At the ML-r²SCAN level, orthorhombic Ho3SbO7 (space group Cmcm) shows a me* of 0.51 m_0.
At the ML-r2SCAN+rVV10 level, C19H19CoN (space group P21) shows a me* of 11.3 m_0.
According to ML-r2SCAN+U, triclinic RaLaPrNiO5 (space group P-1) has a me* of 1.51 m_0.
According to ML-r2SCAN+rVV10, monoclinic Ga3PTe3 (space group Cc) has a me* of 0.243 m_0.
According to ML-r2SCAN+rVV10, trigonal Be2GeI6 (space group P-31m) has a me* of 0.90 m_0.
At the ML-r2SCAN+rVV10 level, hexagonal LaSb3S6 (space group P6/mmm) shows a me* of 0.42 m_0.
According to ML-r2SCAN+U, BaSc2NiO5 (space group Immm) has a me* of 0.94 m_0.
At the ML-r²SCAN level, orthorhombic MgTi5O11 (space group Cmc21) shows a me* of 3.9 m_0.
At the ML-r2SCAN+rVV10 level, monoclinic SrCa2Br6 (space group C2/m) shows a me* of 0.65 m_0.
At the ML-r²SCAN level, Sr4ReN5 (space group I4) shows a me* of 1.75 m_0.
At the ML-r2SCAN+U level, trigonal Ca3V2Si3O12 (space group P3221) shows a me* of 18.7 m_0.
According to ML-r2SCAN+rVV10, trigonal Te10As4P6Se5 (space group P3m1) has a me* of 0.34 m_0.
According to ML-r²SCAN, monoclinic Ba4AlNbO8 (space group P21/c) has a me* of 2.16 m_0.
At the ML-r²SCAN level, AgInSeS (space group Cc) shows a me* of 0.108 m_0.
According to ML-r²SCAN, monoclinic K15BeBi3O13 (space group P21/c) has a me* of 2.8 m_0.
At the ML-r2SCAN+U level, triclinic MnPO3F·2H2O (space group P-1) shows a me* of 0.50 m_0.
According to ML-r²SCAN, orthorhombic BaSnSb2S6 (space group Pmn21) has a me* of 0.53 m_0.
According to ML-r2SCAN+rVV10, trigonal BaSnP2S8 (space group P-3) has a me* of 0.50 m_0.
According to ML-r²SCAN, monoclinic RbSbGeO4 (space group P21/m) has a me* of 1.22 m_0.
At the ML-r²SCAN level, K8Ga5H15 (space group Fd-3) shows a me* of 1.78 m_0.
At the ML-r²SCAN level, tetragonal ordered Ga0.5Al0.5Sb (space group I-42d) shows a me* of 0.223 m_0.
According to ML-r2SCAN+U, orthorhombic Rb2CrCl5·Li2O (space group Pnma) has a me* of 12.8 m_0.
At the ML-r²SCAN level, BaSr2Gd6Cu3O15 (space group I-4m2) shows a me* of 3.8 m_0.
According to ML-r²SCAN, tetragonal Tl4WO5 (space group I4/m) has a me* of 0.60 m_0.
According to ML-r2SCAN+rVV10, triclinic Cs3SnPS7 (space group P-1) has a me* of 2.31 m_0.
According to ML-r2SCAN+U, tetragonal K2CdFeO4 (space group I-4) has a me* of 7.8 m_0.
At the ML-r²SCAN level, Ba2Sr5SnW2N10 (space group P-1) shows a me* of 1.02 m_0.
At the ML-r2SCAN+rVV10 level, tetragonal BeSb3O4Br3 (space group I4mm) shows a me* of 0.40 m_0.
At the ML-r²SCAN level, TiIn2GaSbO9 (space group P21/m) shows a me* of 0.39 m_0.
At the ML-HSE06 with spin-orbit coupling where it matters, over all directions level, tetragonal ZnSiAs2 (space group I-42d) (carriers: electrons) shows a me* of 0.33 m_0.
At the ML-r²SCAN level, Li2MgZrO4 (space group I-4m2) shows a me* of 0.61 m_0.
According to ML-r2SCAN+rVV10, SrBTe3 (space group P21/c) has a me* of 0.76 m_0.